ML-r²SCAN predicts that Pr2Ti2SiO9 (space group I4/mmm) has an electronic dielectric permittivity εel (r2SCAN meta-GGA) of 4.8.
ML-r2SCAN+rVV10 with HSE06 band edges predicts that Fd-3m MgCu2(110) on Pmc21 InGaN2(100) [wurtzite (11-20)] (remark: this method failed a lab check) has a Schottky barrier Φn of 0.2 eV.
ML-r2SCAN+D3 gives amorphous Ga18As42S40 (at.%) (remark: a learned potential made the glass) an energy of formation per atom of -0.2 eV per atom.
ML-r2SCAN+rVV10 gives the (110) surface of CdBe3Te4 (space group P-43m) a valence band maximum below the vacuum level of 5.6 eV.